Neural-network predictions for materials that may not exist (not first-principles results).

ordered Ti0.5Zr0.5N (Pmma, #51) by ML-PBEsol => modulus of elasticity in shear 169 GPa
MgSc2Pt9 (P4/mmm) by ML-r2SCAN => modulus of elasticity in shear 92 GPa
La3Y7Mn2S6 (Fmmm, #69) by ML-r2SCAN => modulus of elasticity in shear 41.7 GPa
Sc4Cu3PtRh4Au4 (Pmmm) by ML-r2SCAN => modulus of elasticity in shear 67 GPa
Pd2Hg3 (I4/mmm, #139) by ML-r2SCAN => modulus of elasticity in shear 22.7 GPa
Ag3Rh2ZrO9 (P6_3/mmc, #194) by ML-r2SCAN => modulus of elasticity in shear 48.6 GPa
NaCu4Sb2 (P3m1, #156) by ML-r2SCAN => modulus of elasticity in shear 22.2 GPa
ScTi4N5 (Immm) by ML-r2SCAN => modulus of elasticity in shear 197 GPa
Ti2NbAu2 (P4/mbm, #127) by ML-r2SCAN => modulus of elasticity in shear 61 GPa
ScHf3N4 (R-3m, #166) by ML-r2SCAN => modulus of elasticity in shear 176 GPa
Ta8As3O (P4mm) by ML-r2SCAN+rVV10 => modulus of elasticity in shear 82 GPa
Ac4ZnSn3O12 (P-1) by ML-r2SCAN+U => modulus of elasticity in shear 57 GPa
Ge22H24N2O6 (P-1, #2) by ML-r2SCAN+rVV10 => modulus of elasticity in shear 9.2 GPa
ScCu24Al7 (Fm-3m, #225) by ML-r2SCAN => modulus of elasticity in shear 47.3 GPa
ScPd3 (R-3m, #166) by ML-r2SCAN => modulus of elasticity in shear 57 GPa
BiMg2O4 (I4_1/a, #88) by ML-PBEsol => modulus of elasticity in shear 50 GPa